Estimated by a model fitted to DFT

Compound, Symmetry, Case, Functional, Remark, E(2-/3-) - E_VBM [eV]
α-Al2O3, R-3c, Ag on Al's site next to Zn on Al's site, ML-HSE06, shallow levels aren't counted, 2.9